Estimates, from a fitted model

For each compound: ML-estimated band-gap energy [eV]; ML-estimated melting point [K]
AlGe is 0.75 829
Cs2KLu2I3Br6 is 4.32 970
KSc(SO3)2 is 5.55 1047
SrPd(PO4)2 is 2.10 1276
Na0.05Li1.95Cd3Se4O12 is 4.84 950
Ag2Hg3S4 is 1.78 874
YGa(FeO3)2 is 1.99 1771
BaZnSiBr4O14 is 5.10 721
Ba12Si17(B4O29)2 is 6.92 1766
La0.95Y0.05BS3 is 2.90 1436
Mo0.9Sb0.1S2 is 1.69 1436
AlAs0.92P0.08 is 2.16 1871
Ti0.8NiSnMo0.2 is 0.40 1509
Rb2Te3(SbS5)2 is 1.99 717
KBeP is 2.03 1399
V2Pb4S6O21 is 3.06 946
Ba3Sn1.2Bi1.8Se8 is 1.09 1235
Ba0.91Sr0.09Si2 is 1.25 1459
Sb3.2Al0.8Te3 is 0.56 819
AgInN4 is 2.55 737
Eu6Ga4Ge4S19 is 2.22 1334
CsNa0.75K0.25TiO3 is 3.96 1245
RbZrAgSe3 is 1.16 1232
LiZnInSe3 [Cm] is 2.53 1225